Compound  Symmetry  Case  Functional  Remark  Result
Sb(0001) on LaScO3(010) (orthorhombic perovskite structure)  -  -  ML-r2SCAN+rVV10 with HSE06 band edges  -  φ_Bn 2.94 eV
Cr3Ge4 (2L)  -  -  ML-r2SCAN+rVV10  this method failed a lab check  W_sep 0.417 J/m²
B3AlAs4  P-43m  Al diffusing interstitially, ion charge: 3, path: the easiest  ML-HSE06 on a learned potential's paths  -  migration energy 0.93 eV
Mg3CaB8O16  P2  -  ML-r2SCAN  -  static dielectric constant κ 7.4
Pd3CdBa2O6  Fmmm  -  ML-r2SCAN  -  effective mass of electrons 2.19 m0
PdPtZn4  C2/m  -  ML-r2SCAN  -  ΔE_f -0.45 eV atom⁻¹
amorphous Ni48Sr30Nb22 oxide  -  -  ML-r2SCAN with HSE06's shift  a learned potential made the glass; this method failed a lab check  estimated E_Tauc 4.29 eV
interface of K0.5Na0.5NbO3 with KTa0.25Nb0.75O3 on SrZr0.5Sn0.5O3(001)  -  -  an ML model of a dielectric-dependent hybrid+SOC  this method failed a lab check  conduction band offset (KTa0.25Nb0.75O3 relative to K0.5Na0.5NbO3) -0.01 eV
non-crystalline 40SiO2·38SrO·22MgO  -  -  ML-r2SCAN  a learned potential made the glass  estimated E_gap (incl. tail states) 4.16 eV
InSc3S6  Fdd2  (110) surface, from the bulk band edges  ML-HSE06  -  ionization potential 6.69 eV
Ca2Mg12In7  P-3  -  ML-r2SCAN  -  shear elastic modulus 19.6 GPa
Sn in Cu at 400 K  -  -  ML-r2SCAN  -  free energy change per solute atom on segregation from the bulk to grain boundaries -0.63 eV
HfNiLa2S5  P3m1  -  an ML model of the bands' velocities (r2SCAN, with PBEsol's spin-orbit correction)  -  intraband plasma energy at the r2SCAN level 0.54 eV
gadolinium fluorosulfide (GdSF)  P4/nmm  -  ML-r2SCAN  -  clamped-ion dielectric permittivity ε(∞) 5.56
AlTa4S8  P63/mmc  -  ML-r2SCAN  -  shear elastic modulus 64 GPa
LuSiF7  P2_1/c  -  ML-r2SCAN  -  shear elastic modulus 48.0 GPa